Compound	Symmetry	Functional	Result
As<sub>4</sub>Ga<sub>3</sub>LiZn	P-42m, #111	ML-r2SCAN	r2SCAN high-frequency relative permittivity 11.6
Gd<sub>2</sub>NbO<sub>8</sub>Ta	P-1, #2	ML-r2SCAN and HSE06	electronic dielectric constant 4.39
K<sub>5</sub>O<sub>6</sub>Pu	C2/m, #12	ML-PBEsol+U	electronic dielectric constant 3.49
B<sub>2</sub>O<sub>5</sub>Th	Cm, #8	ML-r2SCAN	r2SCAN high-frequency relative permittivity 3.24
GaN<sub>3</sub>W	Cc, #9	ML-r2SCANh	electronic dielectric constant 5.37
NaO<sub>2</sub>Sc	R3m, #160	ML-r2SCAN	r2SCAN high-frequency relative permittivity 3.56
La4N2O3	Pnnm	ML-HSE06	electronic dielectric constant 4.97
Ba<sub>7</sub>O<sub>32</sub>Sn<sub>12</sub>Sr	Immm, #71	ML-HSE06	electronic dielectric constant 3.69